# Neural-network predictions for real and hypothetical materials

tetragonal Ta2NbZnS6 (P4/mbm) by ML-HSE06 -> estimated band gap 0.0 eV
amorphous 63.9SnO2-20.5Ga2O3-15.7WO3 (mol%) by ML-r2SCAN with HSE06's shift (remark: a learned potential made the glass; this method failed a lab check) -> estimated Tauc gap 3.3 eV
trigonal Li5Br4Cl (P3m1), at 300 kelvin by ML-r²SCAN -> isotopically pure lattice thermal conductivity 3 W/(m K)
Ba2SrTeO6 (Fm-3m), at 300 K by ML-r²SCAN -> isotopically pure lattice thermal conductivity 1.6 W/(m K)
monoclinic K3LiSiO4 (P21/c), temperature: 300 by ML-r²SCAN -> mean lattice thermal conductivity with one isotope of each element at 300 K by the Boltzmann equation in r2SCAN 1.0 W/(m K)
P63/mmc AuSn(10-11) on I23 Bi12GeO20(110) by ML-r2SCAN+rVV10 with HSE06 band edges (remark: this method failed a lab check) -> electron barrier 1.0 eV
amorphous Si14Se86 by ML-r2SCAN+D3 (remark: a learned potential made the glass) -> formation energy -0.1 eV/atom
amorphous Al52W25Ni15Hf8 alloy by ML-r²SCAN (remark: a learned potential made the glass) -> density 9.2 g/cm³
ZrNi3 on top of diamond(001) by ML-r²SCAN -> interface energy 3.6 J/m²
triclinic Na2LiIrH4 (P-1) by ML-r²SCAN -> estimated band gap 1.2 eV
hexagonal C(0001)/Sr4As2O(001) by ML-r2SCAN+rVV10 with HSE06 band edges (remark: this method failed a lab check) -> electron barrier 1.5 eV
FeIn28Ga3O48 (P-1) by ML-r²SCAN -> estimated band gap 1.4 eV
amorphous Sr36Ta28Y24Si12 oxide by ML-r²SCAN (remark: a learned potential made the glass) -> formation energy -3.3 eV/atom
FeIn2SiSe6 (C2/c) by ML-GW (G0W0@r2SCAN) -> estimated band gap 1.2 eV
tetragonal BAlSb2 (I-42d), Be dopant on a B site (BeB) by ML-HSE06 (remark: further charges may be stable) -> transition level above valence band (0/-1) 0.0 eV
VIBr (P21/m) by ML-HSE06 -> estimated band gap 3.7 eV
rhombohedral Mg4RhPd2Fe (R-3m) by ML-r²SCAN -> estimated band gap 0.0 eV
InxGa1−xSb (x = 0.3125)/MgS heterojunction on a (001) GaSb substrate by ML-HSE06 + SOC (remark: this method failed a lab check) -> hole barrier from the first layer into the second 2.5 eV
amorphous 66SiO2-34TiO2 (mol%) by ML-r2SCAN+rVV10 (remark: a learned potential made the glass) -> Young's modulus 65 GPa
Al0.625Ga0.375As0.5Sb0.5/GaAs1−xSbx (x = 0.6875) heterojunction on a (001) InP substrate by ML-HSE06 + SOC (remark: this method failed a lab check) -> hole barrier from the first layer into the second -0.5 eV
wurtzite-stannite Ag2HgSnS4, (010) facet by ML-r²SCAN -> surface energy 0.2 J/m²
Sc5Si3 on top of Si(111), with H segregated at the interface by ML-r2SCAN with HSE06 band edges (remark: this method failed a lab check) -> electron barrier 0.2 eV
Pt7Cu on top of InP(001) by ML-r²SCAN -> interface energy -0.5 J/m²
BaS(100)/Bi2Te2S(0001) heterojunction by ML-r2SCAN+rVV10 with HSE06 band edges -> valence offset (film less substrate) 0.1 eV
ScHf (Pm-3m) by ML-r²SCAN -> resistivity at 300 K 56 μΩ cm
tetragonal Zn4NiRe2O12 (P4/mcc) by ML-r2SCAN+U -> hole mass 2.8 m_e
amorphous Sb53La47 by ML-r2SCAN with HSE06's shift (remark: a learned potential made the glass; this method failed a lab check) -> estimated Tauc gap 1.6 eV
monoclinic La6Cu2C (P21/c) by ML-r²SCAN -> formation energy -0.1 eV per atom
monoclinic ZrHf5N6 (C2/m), (131) facet by ML-RPBE -> adsorption energy of O by RPBE -1.2 eV
amorphous Y0.6Si0.4O1.7 on AlGaAs2 by ML-r2SCAN with hybrid band edges (remark: a learned potential made the glass; this method failed a lab check) -> electron barrier 1.8 eV
Re(0001)/monolayer GaS by ML-r2SCAN+rVV10 with HSE06 band edges (remark: this method failed a lab check) -> electron barrier 0.7 eV
cubic Au4InSn12 (Im-3) by ML-PBEsol -> resistivity at 300 K 60 μΩ cm